Approximate values: calculated results with some random noise added.

The approximate r²SCAN value of the upper bound for the barrier height of long-range 3-D migration for Ta diffusing interstitially in Al$_2$O$_3$ (R$\bar{3}$c, corundum, charge state +5) (remark: 1 of the search's elastic bands or relaxations gave no result, which could hide a lower path; In r2SCAN a form with the displaced host atom further from the guest, or the host further rearranged, lies up to 0.3 eV below the lowest compact form) is 4.9 eV.
For the shift of the VBO and CBO (In$_{0.25}$Ga$_{0.75}$As − GaAs) for N_As at the In$_{0.25}$Ga$_{0.75}$As/GaAs(001) interface (1.56×10¹⁴ cm⁻²), the approximate HSE06 value is about 0.0 eV.
Approximate r²SCAN E$_{seg}$ at the most stable site for Ag with Cd in solid solution (550 K): about -0.04 eV.
With exchange and correlation described by approximate r2SCAN+rVV10 with HSE06 band edges, the valence band discontinuity ΔE$_v$ (positive if higher in CdTe) for F-43m CdTe(110) on P21/m Y2S3(10-1) is -0.1 eV.
Turning to phosphorene on SnSe2 (remark: unreliable, as it has next to no gap), the approximate r2SCAN+rVV10 with HSE06 band edges conduction band discontinuity ΔE$_c$ (positive if higher in phosphorene) amounts to about 1.12 eV.
In this work, the conduction band discontinuity ΔE$_c$ (positive if higher in CdPSe$_3$) for CdPSe$_3$/zirconium nitride iodide bilayer at the approximate r2SCAN+rVV10 with HSE06 band edges level is about 0.48 eV.
At the approximate HSE06 level, the three-dimensional migration energy for Li diffusing interstitially in Si (Fd$\bar{3}$m, diamond-cubic, charge state +1) is 0.09 eV.
The table lists the approximate r²SCAN metastable E(−1/0) - E$_{VBM}$ for the Hf–vacancy complex (HfIn–VIn) in ZnGaInO$_4$ (P2/m, ordered alloy) (remark: Hf_In–v_In can rearrange into a lower defect) as 0.04 eV.
Evaluating the E$_{mig}$ within the (0 0 1) plane for Cr migration by the interstitial mechanism in WSe2 (P63/mmc, bulk 2H, charge +1, unpaired electrons: 5) with approximate HSE06 gives about 0.73 eV.
Method: approximate r²SCAN; property: relative energy (Ga site in the 2nd atomic layer of GaAs vs. main interface site); structure: Si substituting for Ga or In at the In$_{0.5}$Ga$_{0.5}$P/GaAs(001) interface (1.56×10¹⁴ cm⁻²); value: about 0.17 eV.
Evaluating the E$_{mig}$ within the (0 0 1) plane for In diffusing interstitially in WS$_2$ (P6$_3$/mmc, bulk 2H, charge state +1) (remark: r2SCAN's barrier changed by -0.28 eV from the smaller supercell to the larger, so it may not be converged in the cell's size) with approximate HSE06 gives about 1.5 eV.
For the valence band discontinuity ΔE$_v$ (positive if higher in CaZrO$_3$) of calcium zirconate/Y$_{0.5}$La$_{0.5}$InO$_3$ on La$_{0.5}$Y$_{0.5}$InO$_3$(001), approximate dielectric-dependent hybrid with spin–orbit coupling yields about -0.74 eV.
With approximate r2SCAN (Ansatz, on VASP's structure), the energy change on segregation from the bulk for B for Si in plane 4 (site 1, with 4 Si as neighbours) at a contact of amorphous Ti0.50Si0.50 on Si, sample 5 is -1.0 eV.
In the approximate r2SCAN with HSE06 band edges description of the YAg/silicon (110) interface (remark: this method failed its lab check), the E$_c$ − E$_F$ at the interface is 0.3 eV.
